Neural-network predictions for known or invented materials

We ran ML-r2SCAN on La23MnPd7N10 (Cmcm) and found that its interband ε2 at 0.75 eV is 34. We ran ML-r2SCAN on TiSc2P (Cmcm) and found that its cohesive energy per atom with spin-orbit coupling (SOC) is 4.9 eV per atom. We ran ML-r2SCAN on SrZrF6 (P21/c) and found that its electron DOS effective mass is 12 m_e. We ran ML-r2SCAN on CeDyH2S2 (P-6m2) and found that its DOS effective mass m*_DOS (holes) is 9 m_e.